Approximate values from a learned model for known or invented materials (not first-principles results)

| Crystal | Symmetry | Case | Functional | Remark | (0/-) acceptor level above the valence band [eV] |
|---|---|---|---|---|---|
| InAlN$_{2}$ (indium aluminum nitride) | Pmc2$_{1}$, no. 26 | Mg incorporated on the In sublattice ($\mathrm{Mg_{In}}$) | ML-r2SCAN with HSE06 band edges | further charges may be stable | 0.5 |